# ML estimates for possibly hypothetical materials (not calculations)

[ML-r2SCAN with HSE06 band edges] LaTaO4 (space group P2/c), interstitial La (remark: further charges may be stable): (0/1+) level relative to the valence band maximum = 4.65 eV
[ML-DD-RSH-CAM] orthorhombic AlCrS4Zn (space group Imma, orthorhombic), point defect S_Cr (remark: further charges may be stable): (0/1+) level relative to the valence band maximum = 1.30 eV
[ML-r2SCAN+rVV10 with HSE06 band edges] cubic ordered Cd0.75Zn0.25Te (space group P-43m, cubic), point defect Al_Zn (remark: further charges may be stable): (0/1+) level relative to the valence band maximum = 1.71 eV
[ML-r2SCAN+rVV10 with HSE06 band edges] cubic ordered GaAs0.875Sb0.125 (space group F-43m, cubic), point defect Vac_Ga (remark: further charges may be stable): (0/1+) level relative to the valence band maximum = 0.13 eV